Estimates, from a fitted model

For each compound: ML-estimated volume per atom V₀ [Å^3]; ML-estimated Young's modulus E [gigapascals]; ML-estimated formation enthalpy [eV/atom]
H8Hf5O7S2V2 | 10.69 160 -1.93
HoKO7Se2Zn | 15.38 62 -1.94
Rh0.1Au0.9 | 16.58 90 0.03
CdC2O2Br8H4 | 22.0 13.2 -0.62
Cu9Ge6Sr5 | 20.3 87 -0.37
As7Ce2Nb12 | 18.13 200 -0.70
Mo3H15C3N3O4 | 9.31 31.8 -0.51
BaCoSe0.4S1.6 | 23.7 68 -1.40
Ag9AsS16Sn3Zn3 | 22.5 45.4 -0.41
Er6FeSb2 [P-62m, No. 189] | 25.8 92 -0.66
Ca4InO8Ta | 13.16 168 -3.10
NbO8ScTe2 [Pca2_1, No. 29] | 13.79 101 -2.22
GeH2In2Li2S7 | 20.7 39.6 -0.78
CNiY | 14.88 156 -0.51
AgCr2NdO8 | 13.78 76 -2.03
CsH6N4O6 | 11.57 18.3 -0.48
H3MgN2Rb [Pnma, No. 62] | 12.94 45.5 -0.52
Ge3Mn3O12S2 [Ia-3d, No. 230] | 12.75 90 -1.84
BaLaNaO9Sn3 | 13.38 197 -2.51
RbTaSbS6 | 26.4 28.1 -0.79
ClF7MnNiRb2 | 16.51 46.8 -2.56
Cl11S3Si [P2_1/c, No. 14] | 27.9 11.2 -0.63
BaH4C2S2N2O2 | 14.14 21.5 -0.86
Ru0.2Fe0.8Si | 11.54 301 -0.44
La0.5Dy0.5P2H2CO6 | 12.61 57 -2.22
AgBrH4O2 [P-1, No. 2] | 12.32 21.7 -0.81
H7AuC2Br2N4 | 13.21 13.3 -0.09
Ca2S7Sn2Zn | 24.2 46.0 -1.21
CuH5C2O4F | 9.49 31.7 -0.93
Ni3In1.97Al0.03S2 | 15.97 99 -0.46
Cl5Cs2H8LaO4 | 18.18 18.3 -1.64
Se6H13O5NCl2 | 13.43 18.4 -0.51